Calculated results with some random noise added

We ran approximate HSE06 on the Lu_Hf-Sc_Hf complex in monoclinic HfO2 and found that its E(0/-2) − E_VBM is 1.09 eV.